ML-r²SCAN+rVV10 predicts that Sr2P2Se6 (space group P2_1/c) has a phonon free energy at 600 K of -171 meV per atom. ML-r²SCAN+U gives Ni2Tc(P2O7)2 (space group C2/c) (evaluated at temperature T = 300 K) a percent 4-phonon contribution to τ⁻¹ of heat-carrying phonons of 17.0. ML-DFT (r2SCAN) predicts that Ca2Sb2Se7 (space group Fd-3m) has a predicted E_gap with SO coupling of 0.00 eV. ML-DFT (r2SCAN) gives Sr2HfCuN (space group Cmmm) an absorption cross section per unit volume of a small sphere in water from 700 to 1350 nm of 10.4 μm²/μm³. ML-DFT (r2SCAN) predicts that FeIr2B (space group Cmcm) has a spin polarization ratio at the Fermi energy (absolute value) of 14.8 %. ML-r²SCAN+U gives a neutral phosphorus vacancy defect (Vac(P)) in P2O3 (space group C2/c) (P-rich) a change in net magnetic moment of 1.01 μ_B. ML-DFT (r2SCAN) predicts that Ca15Al3Cu2Ag4 (space group P-4m2) has an imaginary part of the interband dielectric function at 0.5 eV of 81. ML-r²SCAN+U shifted to the HSE06 gap gives Rb2PbFeF6 (space group Fm-3m) a direct contribution to the absorption coefficient at 589 nm of 0.0 per μm.